Calculated results with some random noise added

Compound	Space group	System	Theory	Remark	Result
monoclinic HfO2	P21/c	extra, interstitial F atom beside Ti in place of one Hf atom	approximate HSE06	Ti_Hf–F_i can rearrange into a lower defect; F_i can rearrange into a lower defect	association energy for Ti_Hf(0) + F_i(-1) → Ti_Hf–F_i(-1) 0.2 eV
4H-SiC	-	0 state of Ni_i	approximate r2SCAN	-	migration barrier (within the (0 0 1) plane) 1.37 eV
θ-Al2O3	-	complex of one Ga atom in place of a host Al atom and substitutional Si on the Al site at nearest-neighbour separation	approximate HSE06	-	energy of the +1/-1 transition above the valence band top 6.13 eV